Rough figures, taken from calculations and perturbed at random.

Question: For Mn on Ga's site next to S on N's site in wurtzite GaN (P63mc), what is the binding energy (positive if they attract) (Fermi level at mid-gap) in approximate HSE06? Answer: 0.97 eV.
Density functional theory with approximate HSE06 puts the binding energy (positive if they attract) (Fermi level at mid-gap) for Sc on Mg's site next to interstitial H in MgO (Fm-3m) at about -0.11 eV.
The approximate r2SCAN number for the binding energy (positive if they attract) (F_O(+1) + Mg_Ga(-1) → F_O–Mg_Ga(0)) of the complex formed by Mg replacing Ga and F replacing O in β-Ga2O3 (C2/m) is 0.55 eV.
Approximate r2SCAN predicts the binding energy (positive if they attract) (Sc_Hf(-1) + H_i(+1) → Sc_Hf–H_i(0)) for Sc on Hf's site next to interstitial H in HfO2 (Pca21) to be about 0.70 eV.
Approximate HSE06 binding energy (positive if they attract) (Ti_Al(0) + Zn_Al(-1) → Ti_Al–Zn_Al(-1)) for the complex formed by Zn replacing Al and Ti replacing Al in corundum (Al2O3): about -0.12 eV.
Estimated binding energy (positive if they attract) (In_Ga(0) + v_Ga(0) → In_Ga–v_Ga(0)) for the complex formed by a missing Ga atom and In replacing Ga in GaN (remark: In_Ga–v_Ga can rearrange into a lower defect) (approximate HSE06): about 0.19 eV.
With approximate r2SCAN, the binding energy (positive if they attract) (F_i(-1) + O_i(0) → F_i–O_i(-1)) for the complex formed by O in an interstitial position and F in an interstitial position in zinc blende SiGe (ordered alloy) (remark: F_i can rearrange into a lower defect) is 0.55 eV.
For a system consisting of the complex formed by a missing Sb atom and a Ga-on-Sb antisite in GaSb (remark: Ga_Sb–v_Sb(-3) can rearrange into a lower defect; the host may rearrange around Ga_Sb–v_Sb(-3); Ga_Sb–v_Sb can rearrange into a lower defect; v_Sb(-1) can rearrange into a lower defect; v_Sb can rearrange into a lower defect), the approximate r2SCAN binding energy (positive if they attract) (Ga_Sb(-2) + v_Sb(-1) → Ga_Sb–v_Sb(-3)) is about -0.02 eV.
Applied to the complex formed by Si replacing Al and Ge replacing Al in alpha-Al2O3, approximate r2SCAN gives the binding energy (positive if they attract) (Ge_Al(-1) + Si_Al(-1) → Ge_Al–Si_Al(-2)) as about 1.14 eV.
With approximate r2SCAN, the binding energy (positive if they attract) (Ga_Zr(-1) + Si_Zr(0) → Ga_Zr–Si_Zr(-1)) for the complex formed by Si replacing Zr and Ga replacing Zr in monoclinic ZrO2 (P21/c) is about 0.7 eV.
With approximate HSE06, the binding energy (positive if they attract) (C_O(+6) + W_Hf(+2) → C_O–W_Hf(+8)) for the complex formed by W replacing Hf and C replacing O in HfZrO4 (Pc, ordered alloy) (remark: the host may rearrange around C_O–W_Hf(+8); C_O–W_Hf(+8) may not be converged; the host may rearrange around C_O(+6); C_O(+6) may not be converged) is about -0.9 eV.
Method: approximate HSE06; property: binding energy (positive if they attract) (Fermi level at the host's own trapped hole's level); structure: the complex formed by Si replacing La and F replacing O in hexagonal La2O3; value: about 0.25 eV.
As for the complex formed by a missing O atom and Al replacing Y in C-type Y2O3, the binding energy (positive if they attract) (Fermi level at mid-gap) with approximate HSE06 comes out at about 1.15 eV.
The value we adopt for the approximate PBE0 binding energy (positive if they attract) (Al_Si(+1) + Hf_Si(0) → Al_Si–Hf_Si(+1)) of Al on Si's site next to Hf on Si's site in α-quartz SiO2 (P3221) (remark: the host may rearrange around Al_Si–Hf_Si(+1)) is -0.1 eV.
As for the complex formed by N replacing O and N replacing O in HfO2 (Pca21), the binding energy (positive if they attract) (Fermi level at mid-gap) with approximate HSE06 comes out at -0.5 eV.
Evaluating the binding energy (positive if they attract) (Te_As(+1) + H_i(-1) → Te_As–H_i(0)) for the complex formed by H in an interstitial position and Te replacing As in AlAs with approximate r2SCAN gives 0.79 eV.
This section concerns the complex formed by Y replacing Zr and La replacing Zr in ZrSiO4 (I41/amd), whose binding energy (positive if they attract) (La_Zr(0) + Y_Zr(0) → La_Zr–Y_Zr(0)) in approximate HSE06 is -0.1 eV.
[approximate PBE0] The binding energy (positive if they attract) (Zr_In(+1) + O_i(+1) → Zr_In–O_i(+2)) for the complex formed by an O self-interstitial and Zr replacing In in c-In2O3 is 0.04 eV.
